Estimates, from a fitted model

For each compound: ML-estimated bulk modulus K [GPa]; ML-estimated heat of formation [eV/atom]; ML-estimated volume per atom [Å^3]; ML-estimated Debye temperature [K]
IrVTl is 150 -0.09 17.39 220
Bi<sub>2</sub>CaEu<sub>2</sub>S<sub>4</sub>F<sub>4</sub> is 62 -2.43 20.2 245
MgCl<sub>2</sub>O<sub>6</sub> is 21 -0.68 14.12 315
DyAl2Pt2C is 170 -0.92 15.67 296
TiBaGe<sub>3</sub>O<sub>9</sub> is 100 -2.46 14.12 438
Co<sub>2</sub>BeMnO<sub>5</sub> is 180 -1.89 9.48 545
Eu<sub>0.8</sub>Sr<sub>0.2</sub>PdTl<sub>2</sub> is 54 -0.52 25.0 156
Co<sub>3</sub>Pt is 210 -0.11 12.25 363